Estimates for ideal, clean interfaces

1. Fm-3m ZrO2(111) on I4/mmm PbF4(001): ML-predicted r²SCAN+rVV10 work of separation 0.66 J/m2
2. Ba<sub>2</sub>Bi<sub>2</sub>O<sub>5</sub> (100)/SrS<sub>2</sub> (100): ML-predicted r²SCAN+rVV10 work of separation 0.96 J/m2
3. IrGe (101)/ThS<sub>2</sub> (001): ML-predicted r²SCAN+rVV10 (remark: this method failed a lab check: work of separation) work of separation 1.52 J/m2
4. P-3m1 TiSe2(0001) on I41/amd GdVO4(100): ML-predicted r²SCAN+rVV10 (remark: this method failed a lab check: work of separation) work of separation 0.33 J/m2
5. Re (10-10)/PrBr<sub>3</sub> (11-20): ML-predicted r²SCAN+rVV10 (remark: this method failed a lab check: work of separation) work of separation 0.7 J/m2
6. Pnma Ni2Si(001) on P42/mnm MgH2(100): ML-predicted r²SCAN+rVV10 (remark: this method failed a lab check: work of separation) work of separation 1.96 J/m2
7. P4/mbm YB4(100) on I4/mcm Ir3Si(110): ML-predicted r²SCAN+rVV10 work of separation 4.15 J/m2
8. TaGe<sub>2</sub> (0001)/MgGeAs<sub>2</sub> (001): ML-predicted r²SCAN+rVV10 (remark: this method failed a lab check: work of separation) work of separation 1.69 J/m2
9. Pnma PtGe(001) on Amm2 BaTiO3(100): ML-predicted r²SCAN+rVV10 (remark: this method failed a lab check: work of separation) work of separation 1.25 J/m2
10. Pm-3m Ni3Si(111) on Cmcm YGe(010): ML-predicted r²SCAN+rVV10 work of separation 3.04 J/m2
11. HfW<sub>2</sub> (100)/BaMg<sub>2</sub>P<sub>2</sub> (0001): ML-predicted r²SCAN+rVV10 (remark: this method failed a lab check: work of separation) work of separation 2.75 J/m2
12. HoTl (100)/AlN (10-10): ML-predicted r²SCAN+rVV10 (remark: this method failed a lab check: work of separation) work of separation 2.31 J/m2
13. ZrMo<sub>2</sub> (110)/PdHg (101): ML-predicted r²SCAN+rVV10 work of separation 3.35 J/m2
14. ScPt (111)/CaAg (001): ML-predicted r²SCAN+rVV10 work of separation 2.13 J/m2
15. I-42m Cu2CdGeSe4(103) on Pnnm RuP2(010): ML-predicted r²SCAN+rVV10 work of separation 1.03 J/m2
16. KBr (110)/OsAl<sub>2</sub> (001): ML-predicted r²SCAN+rVV10 work of separation 0.41 J/m2